Pt<sub>2</sub>PdNi (P4/mmm)
functional: ML-DFT (r2SCAN)
reflectance at 450 nm: 66.3 %